Estimated by a model fitted to DFT

crystal & functional & work of separation [J/m²] \\
\hline
TiSi(001) grown on YSi(010) & ML-predicted r²SCAN+rVV10 & 1.83 \\
PrMg$_2$(110) grown on PtGe$_2$(101) & ML-predicted r²SCAN+rVV10 & 2.75 \\
Mo$_3$Ge(100) grown on Cr(110) & ML-predicted r²SCAN+rVV10 & 4.16 \\
Ti$_3$AlC(100) grown on ZrNi$_3$(10-10) & ML-predicted r²SCAN+rVV10 & 3.92 \\